Estimates, from a fitted model

For each compound: ML-estimated fundamental band gap [eV]; ML-estimated bulk modulus B [GPa]; ML-estimated formation enthalpy per atom [eV/atom]; ML-estimated average atomic volume [Å³]; ML-estimated Young's modulus [GPa]
EuGdV₂O₈ = 3.10 121 -3.1 13.89 122
Al₀.₂Ga₀.₈Sb = 0.93 57 -0.24 28.5 80
Sr₂P₄.₇₅Sb₀.₂₅O₉ = 4.71 43.6 -2.6 14.96 59
RbYbMgS₃ = 2.78 37.0 -1.9 25.1 53
GaSe₀.₆S₀.₄ = 2.27 32.7 -1.0 23.1 50
Ba₀.₈Be₀.₂TiSe₃ [#186] = 0.37 42.1 -1.6 25.5 51
La₂Se₃O₁₂ = 5.29 60 -1.8 14.86 67
Ba1.84Sn0.16V2O7 [C2/m] = 2.84 53 -2.9 16.50 61